Machine-learning estimates, not calculations

compound & case & method & remark & (0/-) thermodynamic transition level below the conduction band edge [eV] \\
\hline
m-HfO$_2$ & titanium-for-hafnium substitution paired with a molybdenum-for-hafnium substitution (TiHf–MoHf) & surrogate HSE & shallow levels aren't counted & 1.97 \\